Predictions of a model fitted to DFT for known or invented materials.

Calculations on rhombohedral Cu₃Na₂RbAs₂ in R3̄m (at T = 300 K) with ML-r2SCAN yield a percentage contribution of four-phonon processes to the scattering of heat-carrying phonons of 18.5. Calculations on InGa2CrS6 in C2/c (at 300 K) with ML-r2SCAN yield a percentage contribution of four-phonon processes to the scattering of heat-carrying phonons of 11.3.